ML estimates for known or invented materials

amorphous SiO2/HfO2 with an oxide layer of 50% La and 50% W, at 10.9×10¹⁴ cations/cm²
functional: ML-DFT-r2SCAN
remark: a learned potential made the glass; this method failed a lab check; the HfO2 is largely crystalline
V_th shift: -0.418 V

(Cs,Sn)O_x-inserted amorphous SiO2/HfO2 (inserted cations: 50% Cs, 50% Sn)
functional: ML-DFT-r2SCAN
remark: a learned potential made the glass; this method failed a lab check; the HfO2 is largely crystalline
V_th shift: -1.172 V

amorphous SiO2/HfO2 with an oxide layer of 75% V and 25% Ga
functional: ML-DFT-r2SCAN
remark: a learned potential made the glass; this method failed a lab check; the HfO2 is largely crystalline
V_th shift: -0.105 V

(P,B)O_x-inserted amorphous SiO2/HfO2 (inserted cations: 75% P, 25% B)
functional: ML-DFT-r2SCAN
remark: a learned potential made the glass; this method failed a lab check; the HfO2 is largely crystalline
V_th shift: -0.428 V

(Gd,Zr)O_x-inserted amorphous SiO2/HfO2 (inserted cations: 50% Gd, 50% Zr)
functional: ML-DFT-r2SCAN
remark: a learned potential made the glass; this method failed a lab check; the HfO2 is largely crystalline
V_th shift: -0.257 V

(Lu,Al)O_x-inserted amorphous SiO2/HfO2 (inserted cations: 75% Lu, 25% Al)
functional: ML-DFT-r2SCAN
remark: a learned potential made the glass; this method failed a lab check; the HfO2 is largely crystalline
V_th shift: -0.175 V

(Al,La)O_x-inserted amorphous SiO2/HfO2 (inserted cations: 75% Al, 25% La)
functional: ML-DFT-r2SCAN
remark: a learned potential made the glass; this method failed a lab check; the HfO2 is largely crystalline
V_th shift: -0.162 V

amorphous SiO2/HfO2 with an oxide layer of 75% Sr and 25% B
functional: ML-DFT-r2SCAN
remark: a learned potential made the glass; this method failed a lab check; the HfO2 is largely crystalline
V_th shift: -0.986 V

amorphous SiO2/HfO2 with an oxide layer of 75% Ac and 25% Dy
functional: ML-DFT-r2SCAN
remark: a learned potential made the glass; this method failed a lab check; the HfO2 is largely crystalline
V_th shift: -0.550 V

amorphous SiO2/HfO2 with an oxide layer of 50% Mo and 50% Pb
functional: ML-DFT-r2SCAN
remark: a learned potential made the glass; this method failed a lab check; the HfO2 is largely crystalline
V_th shift: -0.610 V

(B,V)O_x-inserted amorphous SiO2/HfO2 (inserted cations: 50% B, 50% V)
functional: ML-DFT-r2SCAN
remark: a learned potential made the glass; this method failed a lab check; the HfO2 is largely crystalline
V_th shift: -0.195 V

(Yb,Al)O_x-inserted amorphous SiO2/HfO2 (inserted cations: 75% Yb, 25% Al)
functional: ML-DFT-r2SCAN
remark: a learned potential made the glass; this method failed a lab check; the HfO2 is largely crystalline
V_th shift: -0.186 V

(Ba,In)O_x-inserted amorphous SiO2/HfO2 (inserted cations: 50% Ba, 50% In)
functional: ML-DFT-r2SCAN
remark: a learned potential made the glass; this method failed a lab check; the HfO2 is largely crystalline
V_th shift: -0.909 V

amorphous SiO2/HfO2 with an oxide layer of 75% W and 25% Sc
functional: ML-DFT-r2SCAN
remark: a learned potential made the glass; this method failed a lab check; the HfO2 is largely crystalline
V_th shift: -0.156 V

(Mg,Na)O_x-inserted amorphous SiO2/HfO2 (inserted cations: 75% Mg, 25% Na)
functional: ML-DFT-r2SCAN
remark: a learned potential made the glass; this method failed a lab check; the HfO2 is largely crystalline
V_th shift: -0.754 V

(Nb,Tb)O_x-inserted amorphous SiO2/HfO2 (inserted cations: 50% Nb, 50% Tb)
functional: ML-DFT-r2SCAN
remark: a learned potential made the glass; this method failed a lab check; the HfO2 is largely crystalline
V_th shift: -0.189 V

(Th,Ga)O_x-inserted amorphous SiO2/HfO2 (inserted cations: 75% Th, 25% Ga)
functional: ML-DFT-r2SCAN
remark: a learned potential made the glass; this method failed a lab check; the HfO2 is largely crystalline
V_th shift: -0.291 V

(La,V)O_x-inserted amorphous SiO2/HfO2 (inserted cations: 50% La, 50% V)
functional: ML-DFT-r2SCAN
remark: a learned potential made the glass; this method failed a lab check; the HfO2 is largely crystalline
V_th shift: -0.386 V

(Ce,In)O_x-inserted amorphous SiO2/HfO2 (inserted cations: 75% Ce, 25% In)
functional: ML-DFT-r2SCAN
remark: a learned potential made the glass; this method failed a lab check; the HfO2 is largely crystalline
V_th shift: -0.422 V

(Po,Sc)O_x-inserted amorphous SiO2/HfO2 (inserted cations: 75% Po, 25% Sc)
functional: ML-DFT-r2SCAN
remark: a learned potential made the glass; this method failed a lab check; the HfO2 is largely crystalline
V_th shift: -0.777 V

(U,Ho)O_x-inserted amorphous SiO2/HfO2 (inserted cations: 75% U, 25% Ho)
functional: ML-DFT-r2SCAN
remark: a learned potential made the glass; this method failed a lab check; the HfO2 is largely crystalline
V_th shift: -0.172 V

a-SiO2/radium oxide/a-HfO2 heterostructure with an interlayer cation sheet density of 10.9×10¹⁴ cm⁻²
functional: ML-DFT-r2SCAN
remark: a learned potential made the glass; this method failed a lab check; the HfO2 is largely crystalline
V_th shift: -1.120 V

(Sc,Ge)O_x-inserted amorphous SiO2/HfO2 (inserted cations: 50% Sc, 50% Ge)
functional: ML-DFT-r2SCAN
remark: a learned potential made the glass; this method failed a lab check; the HfO2 is largely crystalline
V_th shift: -0.084 V

(Th,La)O_x-inserted amorphous SiO2/HfO2 (inserted cations: 75% Th, 25% La)
functional: ML-DFT-r2SCAN
remark: a learned potential made the glass; this method failed a lab check; the HfO2 is largely crystalline
V_th shift: -0.457 V

(Yb,Ba)O_x-inserted amorphous SiO2/HfO2 (inserted cations: 75% Yb, 25% Ba)
functional: ML-DFT-r2SCAN
remark: a learned potential made the glass; this method failed a lab check; the HfO2 is largely crystalline
V_th shift: -0.629 V

amorphous SiO2/HfO2 with an oxide layer of 50% Nb and 50% Tc
functional: ML-DFT-r2SCAN
remark: a learned potential made the glass; this method failed a lab check; the HfO2 is largely crystalline
V_th shift: -0.240 V

amorphous SiO2/HfO2 with an oxide layer of Tm
functional: ML-DFT-r2SCAN
remark: a learned potential made the glass; this method failed a lab check; the HfO2 is largely crystalline
V_th shift: -0.244 V

amorphous SiO2/HfO2 gate stack with TeO_x dipole layer
functional: ML-DFT-r2SCAN
remark: a learned potential made the glass; this method failed a lab check; the HfO2 is largely crystalline
V_th shift: -0.913 V

(P,Te)O_x-inserted amorphous SiO2/HfO2 (inserted cations: 50% P, 50% Te)
functional: ML-DFT-r2SCAN
remark: a learned potential made the glass; this method failed a lab check; the HfO2 is largely crystalline
V_th shift: -0.854 V

(Gd,Mg)O_x-inserted amorphous SiO2/HfO2 (inserted cations: 50% Gd, 50% Mg)
functional: ML-DFT-r2SCAN
remark: a learned potential made the glass; this method failed a lab check; the HfO2 is largely crystalline
V_th shift: -0.408 V

amorphous SiO2/HfO2 with an oxide layer of 50% Ce and 50% Mo
functional: ML-DFT-r2SCAN
remark: a learned potential made the glass; this method failed a lab check; the HfO2 is largely crystalline
V_th shift: -0.477 V

a-SiO2/niobium oxide/a-HfO2 heterostructure with an interlayer cation sheet density of 3.6×10¹⁴ cm⁻²
functional: ML-DFT-r2SCAN
remark: a learned potential made the glass; this method failed a lab check; the HfO2 is largely crystalline
V_th shift: -0.238 V